Values estimated by a neural network for materials that may not exist

When FeAg [P4/mmm] is calculated with ML-r2SCAN, the ħω_p is 6.80 eV.

We ran ML-r2SCAN on Rh₃Ta₄Al₂ [C2/m] and found that its ħω_p is 3.31 eV.